Please note that all values here are machine-learned estimates of the indicated method's results, not actual calculations or measurements. Some random noise has been added.

[surrogate r2SCAN] The interfacial dopant segregation energy for the C_i defect at the buried interface of Ti-covered Ge(110) (remark: an idealized interface) is -4.90 eV.
Modelling an extra Cl atom between lattice sites located at the Si(111)/Ir boundary (remark: an idealized interface) with surrogate r2SCAN, one finds that the segregation energy (dopant energy at the best interface site minus that inside the semiconductor) is -2.79 eV.
For a system consisting of the nearest-neighbour pair of Te on the F sublattice and the Zn interstitial in CaF2 (remark: all defects neutral), the surrogate HSE06 pairwise binding energy is 5.2 eV.
This section concerns Ge with N substituting for Ge sitting right next to the Ru-on-Ge substitution (remark: all defects neutral), whose binding energy in surrogate HSE06 is 1.5 eV.
The surrogate HSE06 prediction for the pair binding energy (energy of the isolated neutral defects minus that of the neutral pair) of an interstitial Ni atom and As substituting for Si side by side in silicon is about 0.1 eV.
Surrogate r2SCAN work of separation after relaxation for the La(111)/Ti-ended TiB2(0001) (aluminium diboride structure) junction incorporating 7.4 H atoms per square nanometre (remark: not checked against measurements): 1.8 J/m2.
Surrogate HSE06 puts the defect-pair binding energy (all species neutral, positive for attraction) for the first-neighbour pair formed by a single vanadium atom replacing Al and an extra Co atom between lattice sites in α-Al2O3 at 1.9 eV.
